# Learned estimates of DFT results (not calculations)

- orthorhombic Fe8Ge3Nb in Fdd2: ML-r²SCAN Fermi-level spin polarization -25 %